Q: What does ML-r2SCAN with HSE06 band edges give for I_Se in Ag2BeGeSe4 (space group I-4, No. 82) (remark: further charges may be stable)?
A: The transition level above valence band (0/-1) is 1.4 eV.

Q: What does ML-r2SCAN with HSE06 band edges give for Ga_Sn in O8Sn3Zr (space group P1, No. 1) (remark: further charges may be stable)?
A: The transition level above valence band (0/-1) is 1.0 eV.

Q: What does ML-HSE06 hybrid DFT give for Ge_Sb in half-Heusler DyPtSb (remark: further charges may be stable; 4f levels left out)?
A: The transition level above valence band (0/-1) is 0.0 eV.

Q: What does ML-HSE06 hybrid DFT give for H on S's site in Cd2ZnSe2S (space group Cmc21) (remark: further charges may be stable)?
A: The transition level above valence band (0/-1) is 1.9 eV.

Q: What does ML-DD-RSH-CAM give for V_N in In5N9Sc4 (space group P4/mmm, No. 123) (remark: further charges may be stable)?
A: The transition level above valence band (0/-1) is 1.5 eV.

Task: estimate the ML-HSE06 hybrid DFT result for Al on Zr's site in ZrSiO4 (space group I41/amd) (remark: further charges may be stable).
Answer: transition level above valence band (0/-1) 0.8 eV

Task: estimate the ML-HSE06 hybrid DFT result for Pb_Y in Gd4O9Y2 (space group Pbam, No. 55) (remark: further charges may be stable).
Answer: transition level above valence band (0/-1) 1.9 eV

Q: What does ML-DD-RSH-CAM give for Al_Si in AsOsPSi (space group Pnma, No. 62) (remark: further charges may be stable)?
A: The transition level above valence band (0/-1) is 0.0 eV.